The numbers that follow are not calculations or measurements: all are machine-learned estimates of what the specified method would give. Some random noise has been added.

Property: binding energy (drop in energy from two distant neutral defects to one neutral pair); system: the Cl-on-S substitution and Pt occupying one Mo site on neighbouring sites in bulk 2H-MoS2; estimated HSE06 value: 1.92 eV.
System: one Mn atom in an interstitial position held at a single Bi2V defect in Si; functional: estimated HSE06; sequential binding energy (energy with which the preformed neutral cluster holds one further neutral interstitial): 1.9 eV.
In the case of the nearest-neighbour configuration of the Mn_i defect and vanadium on the Zn sublattice in wurtzite ZnO (remark: all defects neutral), the pair binding energy from estimated HSE06 is 2.2 eV.
For a single Sc interstitial at the junction of V and SiGe(110) (remark: an idealized interface), the interface segregation energy (lowest-energy interface site minus semiconductor bulk site) at the estimated r2SCAN level of theory is -3.27 eV.
Within estimated r2SCAN, the film-substrate work of separation (including relaxation, with the impurity remaining on the surface where it is more stable) for an interface holding 0.50 ML of P between Ag(111) and paratellurite-type TeO2(101) (remark: not checked against measurements) comes to 0.2 J/m².
Based on estimated HSE06, the binding energy (drop in energy from two distant neutral defects to one neutral pair) for substitutional Ca on the Ge site and Hf at an interstitial site in adjacent positions in the SiGe, ordered as zinc blende (the real alloy is random) lattice is estimated at 2.6 eV.
For reference, the estimated HSE06 defect binding energy (pair and separate parts all uncharged, positive means bound) for substitutional Ta and one Ru atom in an interstitial position side by side in Ge is 2.00 eV.
Checked the estimated HSE06 pairing energy (isolated neutral defects minus neutral pair, positive if bound) for the V_Ge defect in the first coordination shell of the Re-on-Ge substitution in SiGe, ordered as zinc blende (the real alloy is random) and got 0.1 eV.
If you need the segregation energy per dopant atom for a single Mn interstitial sitting between the Co film and the SiGe(110) surface (remark: an idealized interface), estimated r2SCAN gives -2.6 eV.
Estimated HSE06 predicts the complex binding energy (sum of the two neutral formation energies minus that of the neutral pair) for the 1NN complex of substitutional Ag on the La site with an interstitial Ru atom in hexagonal La2O3 to be 5.4 eV.
Entry for Ag(111) on TeO2(101) (paratellurite structure) with 4.6 atoms of P per square nanometre trapped beneath the film (remark: this method failed a lab check: a work of adhesion's change between two substrates): estimated r2SCAN+rVV10 work of separation (relaxed separated slabs minus the joined interface, per unit area, with the impurity on its preferred side) = about 0.5 J/m2.
Entry for the Hf interstitial at the plane of contact between YPb2 and Si(111) (remark: an idealized interface): estimated r2SCAN segregation energy (negative when the best interface site is more stable than a site inside the semiconductor) = -2.4 eV.
The table lists the estimated HSE06 total binding energy (fully separated minus clustered, neutral charge states throughout) for a cluster of two Ga and one Se substituted next to a vacancy in silicon as 5.5 eV.
We report the estimated r2SCAN bulk-to-interface segregation energy for a single Sc interstitial at the plane of contact between Pt and SiGe(001) (remark: an idealized interface) as -3.56 eV.
